According to ML-r2SCAN+rVV10, Tl6SCl4 (P4/mnc) has a cohesive energy of the solid of 3.03 eV atom⁻¹.

According to ML-r2SCAN+rVV10, KSc5Se8 (C2/m) has a cohesive energy of the solid of 5.07 eV atom⁻¹.

According to ML-r²SCAN, Cs2Ba3S3Re2O20 (I41/a) has a cohesive energy of the solid of 5.17 eV atom⁻¹.

At the ML-r²SCAN level, La24Zn36SnPd3O12 (P-1) shows a cohesive energy of the solid of 3.84 eV atom⁻¹.

According to ML-r²SCAN, Sr3CrN4 (Pmn21) has a cohesive energy of the solid of 4.44 eV atom⁻¹.

According to ML-r2SCAN+rVV10, Y4Nb3MoSeS9 (P-6m2) has a cohesive energy of the solid of 5.87 eV atom⁻¹.

According to ML-r2SCAN+rVV10, Ca2SeF2 (R-3m) has a cohesive energy of the solid of 5.21 eV atom⁻¹.

At the ML-r²SCAN level, Na2Si2O5 (I-4c2) shows a cohesive energy of the solid of 5.55 eV atom⁻¹.